Values estimated by a neural network for known or invented materials (not calculations):

ML-rVV10 gives InGe2O4 (No. 166) an estimated Eg of 0.00 eV.

ML-r2SCAN+rVV10 predicts that P-3m1 BaMg2Sb2(0001) on Fm-3m CaO(100), fit 2 (remark: this method failed a lab check) has a separation work of 0.75 J/m^2.